ZrRuSi contact to AlAs(001); ML-r2SCAN with HSE06 band edges (remark: this method failed a lab check); hole barrier 1.2 eV